Machine-learning estimates, not calculations

With ML-predicted r2SCAN+rVV10, we obtain for a hexagonal ZrB₂(101̄1)/cubic ZrO₂(110) junction (remark: this method failed a lab check: work of separation) an interfacial work of separation of 2 J/m^2.
With ML-predicted r2SCAN+rVV10, we obtain for a tetragonal TiAl₃(001)/cubic Si(111) junction (remark: this method failed a lab check: work of separation) an interfacial work of separation of 3 J/m^2.